Estimates, from a fitted model

Sc0.88Yb0.12BO3 (room temperature) — ML-estimated thermal conductivity k: 21.8 W/mK
Rb(FeO)2 exhibits an ML-estimated thermal conductivity of 0.92 W/m·K.